Calculated results with some random noise added

{"formula": "α-aluminum(III) oxide", "sg": "R-3c", "case": "complex of La on the Al site and an Al vacancy (La(Al)–V(Al))", "xc": "approximate HSE06", "remark": "La_Al–v_Al(-3) may not be converged; La_Al–v_Al can rearrange into a lower defect", "transition level below conduction band (-1/-3) [eV]": 5.49}
{"formula": "β-Ga2O3", "sg": "C2/m", "case": "Ge on Ga's site next to Hf on Ga's site", "xc": "approximate HSE06", "remark": "at or just beyond a band edge in HSE06", "transition level below conduction band (+2/0) [eV]": -0.04}
{"formula": "monoclinic indium gallium zinc oxide", "sg": "P2/m", "case": "complex of Sn on the In site and an In vacancy (Sn(In)–V(In)), ordered mixed crystal", "xc": "approximate HSE06", "remark": "the host may rearrange around Sn_In–v_In(+1)", "transition level below conduction band (+1/-1) [eV]": 1.72}
{"formula": "monoclinic zirconium(IV) oxide", "sg": "P2_1/c", "case": "complex of Nb on the Zr site and the F interstitial (Nb(Zr)–F(i))", "xc": "approximate HSE06", "remark": "Nb_Zr–F_i can rearrange into a lower defect", "transition level below conduction band (-1/-2) [eV]": 0.52}
{"formula": "romarchite (tin(II) oxide)", "case": "complex of Y on the Sn site and an O vacancy (Y(Sn)–V(O))", "xc": "approximate HSE06", "remark": "Y_Sn–v_O(+1) has rearranged away from the named sites; Y_Sn–v_O(-1) has rearranged away from the named sites; at or just beyond a band edge in HSE06", "transition level below conduction band (+1/-1) [eV]": 0.16}
{"formula": "4H-carborundum", "case": "complex of Cl on the C site and the H interstitial (Cl(C)–H(i))", "xc": "approximate HSE06", "remark": "Cl_C–H_i(+4) may not be converged", "transition level below conduction band (+4/+2) [eV]": 3.17}
{"formula": "baddeleyite-type hafnium(IV) oxide", "case": "complex of S on the O site and W on the Hf site (S(O)–W(Hf))", "xc": "approximate HSE06", "remark": "a level of S_O–W_Hf may be missing", "transition level below conduction band (+1/0) [eV]": 2.11}
{"formula": "2H-WS2", "sg": "P63/mmc", "case": "Cl on S's site next to O on S's site", "xc": "approximate HSE06", "remark": "at or just beyond a band edge in HSE06", "transition level below conduction band (0/-1) [eV]": 0.05}